ML-r²SCAN predicts that Ag3In8Ga (P422) has a plasma frequency of 6.70 eV.
ML-r²SCAN predicts that NaCaFe4As4 (Cmmm) has a plasma frequency of 1.38 eV.
ML-r²SCAN gives Y$_2$TiZnCr$_2$O$_2$ (P-4m2) a plasma frequency of 2.24 eV.
ML-r²SCAN gives Ir$_3$GaNaAuZn$_3$ (P-6) a plasma frequency of 4.17 eV.
ML-r²SCAN gives TlFe3NiHg3 (Cmcm) a plasma frequency of 4.47 eV.
ML-r²SCAN gives MnTc7 (Fm-3m) a plasma frequency of 6.39 eV.
ML-r²SCAN predicts that NbRuIrZn (F-43m) has a plasma frequency of 1.43 eV.
ML-r²SCAN gives Mn$_3$CrPd$_4$Rh$_9$W$_3$ (Cm) a plasma frequency of 2.69 eV.
ML-r²SCAN gives Ba$_6$ScTiIn$_4$Cu$_4$Ni (I4/mmm) a plasma frequency of 2.22 eV.
ML-r²SCAN gives NbVCrHg$_5$Pd$_{10}$ (Pccm) a plasma frequency of 2.73 eV.
ML-r²SCAN predicts that Ti5Sn4 (P63/mcm) has a plasma frequency of 2.32 eV.
ML-r²SCAN predicts that Co2Rh (Cm) has a plasma frequency of 5.54 eV.
ML-r²SCAN gives Pt$_5$Zn$_2$ intermetallic (P4/mmm) a plasma frequency of 5.48 eV.
ML-r²SCAN gives Co6Ni5Zn (P4/mmm) a plasma frequency of 6.04 eV.
ML-r²SCAN gives Pr$_3$Pd$_4$Ga$_4$ intermetallic (Immm) a plasma frequency of 3.73 eV.
ML-r²SCAN gives BaMgPt$_2$Co$_2$ intermetallic (P-3m1) a plasma frequency of 3.62 eV.
ML-r²SCAN predicts that Y$_8$HfN$_3$S$_3$ (I-4m2) has a plasma frequency of 2.29 eV.
ML-r²SCAN gives Ti$_8$InCu$_2$SnRh$_{24}$ (P6$_3$/mmc) a plasma frequency of 3.07 eV.
ML-r²SCAN gives Sc$_4$Mg$_3$Pt intermetallic (P4/mmm) a plasma frequency of 3.34 eV.
ML-r²SCAN+rVV10 predicts that CuNb$_2$Te$_4$ (copper niobium telluride) (P3m1) has a plasma frequency of 2.12 eV.
ML-r²SCAN gives Y2Li6ZnB (R-3m) a plasma frequency of 3.17 eV.
ML-r²SCAN, from the Fermi surface predicts that IrBi2 (Pnma) has a mean plasma frequency of 2.75 eV.
ML-r²SCAN predicts that CaRhBi$_2$ intermetallic (Cmcm) has a plasma frequency of 3.63 eV.
ML-r²SCAN gives VLa2Al (R-3m) a plasma frequency of 2.29 eV.
ML-r²SCAN predicts that Sc$_4$IrZn$_2$Ga intermetallic (R-3m) has a plasma frequency of 3.45 eV.
ML-r²SCAN gives YIrGaAl$_4$ intermetallic (P4/mmm) a plasma frequency of 4.77 eV.
ML-r²SCAN predicts that YPd2Zn (Pna21) has a plasma frequency of 3.72 eV.
ML-r²SCAN predicts that YAu$_3$Ga$_7$ intermetallic (R-3c) has a plasma frequency of 3.85 eV.
ML-r²SCAN+rVV10 gives MnAuTe4 (C2/m) a plasma frequency of 4.11 eV.
ML-r²SCAN predicts that BaZn$_2$In$_2$ intermetallic (P4/nmm) has a plasma frequency of 5.17 eV.
ML-r²SCAN predicts that Mn6GeB8Mo3Rh4 (Pmm2) has a plasma frequency of 2.34 eV.
ML-r²SCAN predicts that VCoNiZn intermetallic (P4mm) has a plasma frequency of 3.67 eV.